# Estimates from a network trained on simulations for materials that may not exist (not simulated directly)

[ML-HSE06 + spin-orbit coupling] GaAs1−xSbx (x = 0.25)–InxGa1−xAs (x = 0.0625) heterointerface on a (001) InP substrate (remark: this method failed a lab check): hole barrier from the first layer into the second layer = 0.15 eV
[ML-r²SCAN] CoSc3LiSi3(0001) surface (R-3m, No. 166): E_vac − EF = 2.96 eV
[ML-r²SCAN] NaY2HO3 (Immm): valence-band hole effective mass = 1.39 m₀
[ML-r²SCAN+rVV10 with HSE06 band edges] R-3m RbNdO2(10-14) on Fm-3m KF(100) (remark: 4f levels left out): hole barrier from the film into the substrate = 3.60 eV
[ML-r²SCAN] Co3SmSr4H14 (I-42m, No. 121): formation enthalpy = -0.52 eV atom⁻¹
[ML-r²SCAN with HSE06 band edges] Y2Si2O7 (P21/c, No. 14), P_Si center, in the growth that favours it most (remark: further charges may be stable): energy of defect formation with the Fermi level at the gap centre = 0.03 eV
[ML-r²SCAN+rVV10 with HSE06 band edges] ScInS3 (Cmc21), interstitial S, in the growth that favours it most (remark: further charges may be stable): energy of defect formation with the Fermi level at the gap centre = 1.05 eV
[ML-r²SCAN] S0.83As0.17 glass (remark: a learned potential made the glass): ε(0) = 5.87
[ML-r²SCAN] PtIr on top of a-ZrO2 (remark: a learned potential made the glass): ideal work of separation with unrelaxed surfaces = 1.65 J/m^2
[ML-r²SCAN] VIr3 on ZnTe(110): specific interfacial energy = 1.51 J/m^2
[ML-r²SCAN] Pd4La2Ca3 (P-31m, No. 162): modulus of rigidity = 17.4 GPa
[ML-r²SCAN] a-SiO2/a-HfO2 interface with Al–P oxide interlayer (cation ratio 75:25) (remark: a learned potential made the glass; this method failed a lab check; the HfO2 is largely crystalline): change in threshold voltage = 0.055 V